| Formula | Space group | Case | Theory | Remark | Result |
|---|---|---|---|---|---|
| gallium selenide | P63/mmc, hexagonal | F dopant on a Se site, under the most favorable growth conditions for the defect | ML-r²SCAN+rVV10 with HSE06 band edges | further charges may be stable | E_form (EF at midgap) 1.66 eV |
| YHfPd | Pnma, orthorhombic | - | ML-r2SCAN | - | plasma energy 2.41 eV |
| Fm-3m PbS(100) on Pm-3m Ni3Si(110) | - | - | ML-r²SCAN+rVV10 | this method failed a lab check | separation work 2.45 J/m² |
| Ti3SnO | R-3, rhombohedral | - | ML-r²SCAN+rVV10 | - | predicted band gap Eg 0.00 eV |
| melt-quenched amorphous Si0.37H0.32N0.31 (mass density 2.060 g cm⁻³) | - | - | ML-r²SCAN+rVV10 | a learned potential made the glass | modulus of elasticity in tension 82 GPa |
| BaCaAu2Sb2 | P-3m1, trigonal | - | ML-HSE06 | - | predicted band gap Eg 0.00 eV |
| KLa3Si3Rh4 | I4/mmm, tetragonal | - | ML-r2SCAN | - | modulus of rigidity (G) 25.2 GPa |
| amorphous Se54Ta46 oxynitride with 5% N | - | - | ML-HSE06 | a learned potential made the glass | predicted Eg including tail states 3.94 eV |
| SrTi4Cd5GaSbO18 | R3m, rhombohedral | neutral O monovacancy, under oxygen-rich conditions | ML-r²SCAN+U | - | defect formation enthalpy ΔHf 3.31 eV |
| film of cubic OsSi (100) on cubic Tl2PtCl6 (100) | - | - | ML-r²SCAN+rVV10 with HSE06 band edges | - | valence band offset of OsSi with respect to Tl2PtCl6 1.94 eV |
| La2ZnGa2O7 | P-421m | (102) surface | ML-r2SCAN | - | ionization energy 5.69 eV |
| CoPt | R-3m, rhombohedral | - | ML-PBEsol | - | resistivity ρ at 300 K 4.44 μΩ-cm |
| TiN on ZnTe(001) | - | - | ML-r2SCAN | - | specific interfacial energy 1.47 J/m² |
| LuSc3F12 | P-3c1, trigonal | - | ML-r²SCAN0 | - | high-frequency dielectric constant ε∞ 2.17 |
| Dy2Y2Mg3Cu3Sn2 | Pmm2, orthorhombic | - | ML-r2SCAN | - | bulk elastic modulus 66 GPa |
| SrSnSe3 | P21/m, monoclinic | - | ML-G0W0 with spin-orbit coupling | - | predicted band gap Eg 1.37 eV |
| NiAgAu5 | Amm2, orthorhombic | - | ML-r2SCAN | - | bulk elastic modulus 147 GPa |
| cubic CdTe (100) covered by orthorhombic ScGe (001) | - | - | ML-r²SCAN+rVV10 with HSE06 band edges | this method failed a lab check | n-type SBH 0.32 eV |
| Ba2LaYTi2Al2O12 | P21212, orthorhombic | - | ML-DD-RSH-CAM with spin-orbit coupling | - | predicted band gap Eg 5.21 eV |
| HfMn3C2(20-21) slab | P-3m1, trigonal | - | ML-r2SCAN | - | workfunction 3.85 eV |
| film of rhombohedral Al4C3 (0001) on orthorhombic CsPbBr3 (010) | - | - | ML-r²SCAN+rVV10 with HSE06 band edges | - | valence band offset of Al4C3 with respect to CsPbBr3 0.66 eV |
| In2Rh3Al | R-3m | - | ML-r2SCAN | - | plasma energy 4.68 eV |
| CuAu(101) on SrF2(110) (fluorite structure) | - | - | ML-r²SCAN+rVV10 | this method failed a lab check | ideal work of separation (W_sep) 0.46 J/m² |
| Mg7NiO8 | P4/mmm | neutral Mg vacancy, Mg-rich | ML-r²SCAN+U | - | defect formation enthalpy ΔHf 8.17 eV |
| In0.625Al0.1875Ga0.1875As–In0.9375Ga0.0625As0.625P0.375 heterointerface, (110) orientation, at the in-plane lattice constant of Ge | - | - | ML-HSE06+SOC | this method failed a lab check | conduction band offset of In0.9375Ga0.0625As0.625P0.375 with respect to In0.625Al0.1875Ga0.1875As -0.17 eV |
| SrLa2Mn6Ge6 | I4/mmm, tetragonal | - | ML-r2SCAN | - | plasma energy 1.31 eV |
| Sr0.5Pb0.5Zr0.25Ti0.75O3/SrTi0.75Ge0.25O3 on LSAT(001) | - | - | an ML model of a dielectric-dependent hybrid+SOC | this method failed a lab check | valence band offset of Sr0.5Pb0.5Zr0.25Ti0.75O3 with respect to SrTi0.75Ge0.25O3 1.05 eV |
| P6/mmm YSi2(10-11) on P63/mmc PtSb(10-10) | - | - | ML-r²SCAN+rVV10 | this method failed a lab check | separation work 1.31 J/m² |
| amorphous Sb58La28Sc14 oxide | - | - | ML-r2SCAN | a learned potential made the glass | formation energy per atom -2.50 eV/atom |
| CdSe–In0.25Ga0.75As0.0625P0.9375 heterointerface, (001) orientation, at the in-plane lattice constant of Ge | - | - | ML-HSE06+SOC | this method failed a lab check | valence band offset of CdSe with respect to In0.25Ga0.75As0.0625P0.9375 -0.24 eV |
| GdPt5Al2 | I4/mmm, tetragonal | (Al_Pt + Pt_Al) defect complex, charge: 0 | ML-r2SCAN | - | ΔE for site exchange of a nearby atom pair 2.27 eV |
| BeCd7O8 | P3m1, trigonal | Cd interstitial | ML-DD-RSH-CAM | further charges may be stable | E(+1/0) - E_VBM 2.18 eV |